Estimates for ideal, clean interfaces

* N-terminated Ti3AlN (111) (antiperovskite structure)–Pb (001) interface: estimated r2SCAN+rVV10 (remark: this method has passed no lab check, and failed one on pairs that react) work of separation 1.18 J/m²
* R-3m TlSbTe2(11-20) on R-3c InF3(10-14): estimated r2SCAN+rVV10 work of separation 0.65 J/m²
* ScSi (010) [Cmcm]/Ba2ZnN2 (101) [I4/mmm] junction: estimated r2SCAN+rVV10 (remark: this method failed a lab check: work of separation) work of separation 1.31 J/m²
* CaAg (001) [Cmcm]/NiAs (10-10) [P6_3/mmc] junction: estimated r2SCAN+rVV10 work of separation 1.97 J/m²
* Nb (100) [Im-3m]/BaPd (010) [Cmcm] junction: estimated r2SCAN+rVV10 work of separation 1.71 J/m²
* TaB (111) [Cmcm]/AlSb (110) [F-43m] junction: estimated r2SCAN+rVV10 (remark: this method failed a lab check: work of separation) work of separation 2.14 J/m²
* Ru2Si (001) [Pnma]/YSi2 (001) [I4_1/amd] junction: estimated r2SCAN+rVV10 work of separation 4.04 J/m²
* Mg (0001) [P6_3/mmc]/Ag (110) [Fm-3m] junction: estimated r2SCAN+rVV10 work of separation 1.78 J/m²
* Pm-3n V3Sb(111) on P6/mmm YSi2(11-20): estimated r2SCAN+rVV10 work of separation 3.3 J/m²
* GdNbO4 (22-1) [C2/c]/Er2O2Se (0001) [P-3m1] junction: estimated r2SCAN+rVV10 work of separation 1.64 J/m²
* Pr (0001) [P6_3/mmc]/YZn (110) [Pm-3m] junction: estimated r2SCAN+rVV10 work of separation 1.94 J/m²
* O-terminated PtCoO2 (01−11) (delafossite structure)–Nb (110) interface: estimated r2SCAN+rVV10 (remark: this method has passed no lab check, and failed one on pairs that react) work of separation 4.27 J/m²
* Pnma Ru4Si3(001) on P4mm BaTiO3(100): estimated r2SCAN+rVV10 (remark: this method failed a lab check: work of separation) work of separation 1.95 J/m²
* HfB12 (100) [Fm-3m]/Co (100) [Fm-3m] junction: estimated r2SCAN+rVV10 work of separation 4.73 J/m²
* Cmc21 Bi2GeO5(110) on Fm-3m KH(100): estimated r2SCAN+rVV10 work of separation 0.57 J/m²
* P63/mcm Zr5Si3(0001) on R-3m Ba2PCl(0001): estimated r2SCAN+rVV10 (remark: this method failed a lab check: work of separation) work of separation 1.01 J/m²
* VN (100) [Fm-3m]/Al (111) [Fm-3m] junction: estimated r2SCAN+rVV10 work of separation 1.24 J/m²
* TlBiS2 (10-11) [R-3m]/ThS2 (001) [Pnma] junction: estimated r2SCAN+rVV10 work of separation 0.89 J/m²
* MoC (10-10) [P-6m2]/Ta (100) [Im-3m] junction: estimated r2SCAN+rVV10 work of separation 5.5 J/m²
* Rh2P (100) [Fm-3m]/ScSe (100) [Fm-3m] junction: estimated r2SCAN+rVV10 work of separation 3.07 J/m²
* Fm-3m Li2S(110) on Cmcm Sr2Ta2O7(010): estimated r2SCAN+rVV10 work of separation 1.06 J/m²
* Sb2Te (0001) [P-3m1]/Y2C (10-14) [R-3m] junction: estimated r2SCAN+rVV10 work of separation 2 J/m²
* Ca (110) [Fm-3m]/MnAl (201) [P4/mmm] junction: estimated r2SCAN+rVV10 work of separation 1.95 J/m²
* Ag2BaS2 (10-11) [P-3m1]/SrMoO4 (101) [I4_1/a] junction: estimated r2SCAN+rVV10 work of separation 0.58 J/m²
* Mo (100) [Im-3m]/CsH (100) [Fm-3m] junction: estimated r2SCAN+rVV10 (remark: this method failed a lab check: work of separation) work of separation 1.15 J/m²
* ZrGeTe4 (010) [Cmc2_1]/KCl (110) [Fm-3m] junction: estimated r2SCAN+rVV10 work of separation 0.18 J/m²
* P-3m1 CaZn2P2(0001) on P-3m1 Pr2O2S(0001): estimated r2SCAN+rVV10 work of separation 1.5 J/m²
* P4/nmm SrHBr(001) on F-43m GaSb(100): estimated r2SCAN+rVV10 work of separation 0.44 J/m²
* Ga2Te5 (100) [I4/m]/BaS3 (101) [P-42_1m] junction: estimated r2SCAN+rVV10 work of separation 0.43 J/m²
* Fm-3m Rh(100) on Immm K2PtS2(011): estimated r2SCAN+rVV10 (remark: this method failed a lab check: work of separation) work of separation 1.4 J/m²
* MgAg (100) [Pm-3m]/CuInO2 (01-12) [R-3m] junction: estimated r2SCAN+rVV10 (remark: this method failed a lab check: work of separation) work of separation 1.55 J/m²
* FeNi3 (110) [Pm-3m]/Sm2O2S (0001) [P-3m1] junction: estimated r2SCAN+rVV10 (remark: this method failed a lab check: work of separation) work of separation 2.15 J/m²